Ag6TaNbSe8 (space group P-4m2) by ML-r2SCAN+rVV10 and r2SCAN -> binding energy of the hole polaron 5.6 meV
Ga4TeSF8 (space group P3m1) by ML-r2SCAN+rVV10 and r2SCAN -> binding energy of the hole polaron 213 meV
Ni2GaAsO6 (space group R3) by ML-r2SCAN meta-GGA -> binding energy of the hole polaron 305 meV
BiO2 (space group C2/c) by ML-r2SCAN meta-GGA -> binding energy of the hole polaron 172 meV
Cd2ZnSe3 (space group Cc) by ML-r2SCAN+rVV10 and r2SCAN -> binding energy of the hole polaron 24.1 meV
Ca4Mg2Ti8Bi4WO31 (space group P21/c) by ML-r2SCAN meta-GGA -> binding energy of the hole polaron 313 meV
V15GeP64 (space group C2) by ML-r2SCAN+rVV10 and r2SCAN -> binding energy of the hole polaron 5.6 meV
SrMg2Ge2O7 (space group I4/mmm) by ML-r2SCAN meta-GGA -> binding energy of the hole polaron 323 meV